Surrogate-model predictions

compound; theory; remark; work of separation [J/m²]
tetragonal CaO₂(001)/orthorhombic K₂Se₃(010); surrogate r2SCAN+rVV10; -; 0.49
C49 ZrSi₂(010)/hexagonal Cr₂AlC(0001); surrogate r2SCAN+rVV10; -; 5.12
fcc Pt(111)/orthorhombic RbO(011); surrogate r2SCAN+rVV10; this method failed a lab check: work of separation; 0.76
cubic PtSn₂(111)/L12 ScRh₃(111); surrogate r2SCAN+rVV10; -; 2.65
L12 Ni₃Si(100)/cubic CoAl(100); surrogate r2SCAN+rVV10; -; 5.06
R32 Ni3S2(01-12) on P63/mmc Zr(0001); surrogate r2SCAN+rVV10; -; 3.88
bcc Ta(100)/rhombohedral SrNiF₆(112̄0); surrogate r2SCAN+rVV10; this method failed a lab check: work of separation; 5.59
interface between Zr(0001) and MoB(110); surrogate r2SCAN+rVV10; this method has passed no lab check, and failed one on pairs that react; 4.38
L10 NbIr(101)/tetragonal PbTiO₃(100); surrogate r2SCAN+rVV10; this method failed a lab check: work of separation; 2.15
cubic Rb₂PtCl₆(110)/cubic GaN(110); surrogate r2SCAN+rVV10; -; 0.38
rhombohedral BaSnF₆(112̄0)/cubic CuI(110); surrogate r2SCAN+rVV10; -; 0.19
tetragonal Ta₃B₂(100)/cubic Ca(111); surrogate r2SCAN+rVV10; -; 2.28
P63/mmc Ti2InN(0001) on C2/m NbTe2(10-1); surrogate r2SCAN+rVV10; -; 2.2
Fm-3m Cu(111) on P4/mmm NbIr(100); surrogate r2SCAN+rVV10; -; 3.85
post-perovskite CaPtO₃(010)/orthorhombic SrSi₆N₈(100); surrogate r2SCAN+rVV10; -; 1.36
Sr(001) on VB(101) (CrB structure); surrogate r2SCAN+rVV10; this method has passed no lab check, and failed one on pairs that react; 1.95
interface between Ir(111) and LiF(001); surrogate r2SCAN+rVV10; this method failed a lab check: a work of adhesion's change between two substrates; 0.47
hexagonal Ti₂AlC(0001)/C15 YPt₂(110); surrogate r2SCAN+rVV10; -; 4.32
P6222 NbGe2(10-10) on Pm-3m HfRu(110); surrogate r2SCAN+rVV10; -; 3.38
rock-salt NdSb(100)/cubic K₂Se(110); surrogate r2SCAN+rVV10; this method failed a lab check: work of separation; 0.45
monoclinic Ni₃Sn₄(001)/hexagonal Ti(101̄1); surrogate r2SCAN+rVV10; -; 3.71
orthorhombic BaAg₂(112)/cubic MgAg(110); surrogate r2SCAN+rVV10; -; 1.42
orthorhombic LaYO₃(100)/tetragonal InGaAs₂(100) [zincblende (110)]; surrogate r2SCAN+rVV10; -; 1.41
cubic Co₂MnSi(110)/orthorhombic CsS(011); surrogate r2SCAN+rVV10; this method failed a lab check: work of separation; 0.64